Predictions of a model fitted to DFT for materials that may not exist

With ML-DFT (r2SCAN), we obtain for a (0 1 0)-oriented triclinic Cs₂LiCdF₅ surface (space group P1̄) a γ_surf of 0.3 J m-2.

Calculations on a (2 1 0)-oriented tetragonal V₃P surface (space group P4₂/n) with ML-DFT (r2SCAN) yield an E_vac − EF of 4.0 eV.